Task: estimate the ML model of a dielectric-dependent hybrid + SOC result for the junction between BaxPb1−xSnO3 (x = 0.5) and AgTaO3 on a (001) PbSnO3 substrate (remark: this method failed a lab check).
Answer: hole barrier from the first layer into the second -0.5 eV